# Output of a DFT surrogate for known or invented materials

Within ML-DFT-r2SCAN, AuSr on amorphous HfSiO4 with 4.5 O/nm² between them (remark: a learned potential made the glass; this method failed a lab check) is found to have an effective gate work function φm,eff of 4.0 eV.
Within ML-DFT-r2SCAN, a Mn3Hf/a-ZrO2 gate stack (remark: a learned potential made the glass; this method failed a lab check) is found to have an effective gate work function φm,eff of 3.9 eV.
Within ML-DFT-r2SCAN, a SrIn/a-HfO2 gate stack (remark: a learned potential made the glass; this method failed a lab check) is found to have an effective gate work function φm,eff of 3.3 eV.
a Ni3Pd/a-SiO2 gate stack was studied in ML-DFT-r2SCAN (remark: a learned potential made the glass; this method failed a lab check), where its effective gate work function φm,eff equals 4.4 eV.
Within ML-DFT-r2SCAN, Au3Mn on amorphous SiO2 (remark: a learned potential made the glass; this method failed a lab check) is found to have an effective gate work function φm,eff of 4.6 eV.
a crystalline HfTcC2/a-HfO2 gate stack was studied in ML-DFT-r2SCAN (remark: a learned potential made the glass; this method failed a lab check), where its effective gate work function φm,eff equals 4.2 eV.
a crystalline IrRu/a-Al2O3 gate stack, with 7 O/nm² at the interface was studied in ML-DFT-r2SCAN (remark: a learned potential made the glass; this method failed a lab check), where its effective gate work function φm,eff equals 6.3 eV.
Within ML-DFT-r2SCAN, Hf3W on amorphous SiO2 (remark: a learned potential made the glass; this method failed a lab check) is found to have an effective gate work function φm,eff of 3.7 eV.
a BaNi/a-ZrO2 gate stack was studied in ML-DFT-r2SCAN (remark: a learned potential made the glass; this method failed a lab check), where its effective gate work function φm,eff equals 3.6 eV.
crystalline Pd3Mo on amorphous HfO2 with 4.5 O/nm² between them was studied in ML-DFT-r2SCAN (remark: a learned potential made the glass; this method failed a lab check), where its effective gate work function φm,eff equals 5.2 eV.
an Os3Sn/a-ZrO2 gate stack was studied in ML-DFT-r2SCAN (remark: a learned potential made the glass; this method failed a lab check), where its effective gate work function φm,eff equals 4.4 eV.
Within ML-DFT-r2SCAN, a NbSi3/a-Al2O3 gate stack (remark: a learned potential made the glass; this method failed a lab check) is found to have an effective gate work function φm,eff of 4.1 eV.
Within ML-DFT-r2SCAN, a largely disordered ScSr/a-ZrO2 gate stack, with 2 O/nm² at the interface (remark: a learned potential made the glass; this method failed a lab check) is found to have an effective gate work function φm,eff of 3.4 eV.
Within ML-DFT-r2SCAN, a Sn3Pt/a-SiO2 gate stack (remark: a learned potential made the glass; this method failed a lab check) is found to have an effective gate work function φm,eff of 4.2 eV.
Within ML-DFT-r2SCAN, a crystalline NiAg/a-HfO2 gate stack (remark: a learned potential made the glass; this method failed a lab check) is found to have an effective gate work function φm,eff of 4.4 eV.
Within ML-DFT-r2SCAN, crystalline Ti3Ag on amorphous ZrO2 with 4.5 O/nm² between them (remark: a learned potential made the glass; this method failed a lab check) is found to have an effective gate work function φm,eff of 3.6 eV.
a Nb3Si/a-SiO2 gate stack was studied in ML-DFT-r2SCAN (remark: a learned potential made the glass; this method failed a lab check), where its effective gate work function φm,eff equals 4.0 eV.
a crystalline W3Ta/a-Al2O3 gate stack was studied in ML-DFT-r2SCAN (remark: a learned potential made the glass; this method failed a lab check), where its effective gate work function φm,eff equals 4.2 eV.
Within ML-DFT-r2SCAN, an Al3Cd/a-HfSiO4 gate stack (remark: a learned potential made the glass; this method failed a lab check) is found to have an effective gate work function φm,eff of 3.9 eV.
Within ML-DFT-r2SCAN, a W3N/a-HfO2 gate stack, with 7 O/nm² at the interface (remark: a learned potential made the glass; this method failed a lab check) is found to have an effective gate work function φm,eff of 4.9 eV.
a MgNb/a-HfO2 gate stack was studied in ML-DFT-r2SCAN (remark: a learned potential made the glass; this method failed a lab check), where its effective gate work function φm,eff equals 3.3 eV.
a crystalline Mo3WN4/a-HfSiO4 gate stack, with 7 O/nm² at the interface was studied in ML-DFT-r2SCAN (remark: a learned potential made the glass; this method failed a lab check), where its effective gate work function φm,eff equals 5.7 eV.
a Bi3Hf/a-Al2O3 gate stack, with 7 O/nm² at the interface was studied in ML-DFT-r2SCAN (remark: a learned potential made the glass; this method failed a lab check), where its effective gate work function φm,eff equals 4.7 eV.
Within ML-DFT-r2SCAN, a Be3Ta/a-ZrO2 gate stack, with 4.5 O/nm² at the interface (remark: a learned potential made the glass; this method failed a lab check) is found to have an effective gate work function φm,eff of 3.8 eV.
a crystalline NbTiN2/a-ZrO2 gate stack, with 4.5 O/nm² at the interface was studied in ML-DFT-r2SCAN (remark: a learned potential made the glass; this method failed a lab check), where its effective gate work function φm,eff equals 4.6 eV.
a Be3Zr/a-Al2O3 gate stack was studied in ML-DFT-r2SCAN (remark: a learned potential made the glass; this method failed a lab check), where its effective gate work function φm,eff equals 3.7 eV.
Mn3Pt on amorphous Al2O3 with 4.5 O/nm² between them was studied in ML-DFT-r2SCAN (remark: a learned potential made the glass; this method failed a lab check), where its effective gate work function φm,eff equals 5.1 eV.
a V3In/a-Al2O3 gate stack was studied in ML-DFT-r2SCAN (remark: a learned potential made the glass; this method failed a lab check), where its effective gate work function φm,eff equals 4.0 eV.
a crystalline Ru3Pt/a-ZrO2 gate stack, with 7 O/nm² at the interface was studied in ML-DFT-r2SCAN (remark: a learned potential made the glass; this method failed a lab check), where its effective gate work function φm,eff equals 5.8 eV.
Within ML-DFT-r2SCAN, W3Mo on amorphous ZrO2 with 7 O/nm² between them (remark: a learned potential made the glass; this method failed a lab check) is found to have an effective gate work function φm,eff of 4.2 eV.
Within ML-DFT-r2SCAN, a Ti3Ir/a-HfO2 gate stack, with 4.5 O/nm² at the interface (remark: a learned potential made the glass; this method failed a lab check) is found to have an effective gate work function φm,eff of 3.7 eV.
Within ML-DFT-r2SCAN, a largely disordered SrTa/a-Al2O3 gate stack, with 7 O/nm² at the interface (remark: a learned potential made the glass; this method failed a lab check) is found to have an effective gate work function φm,eff of 3.0 eV.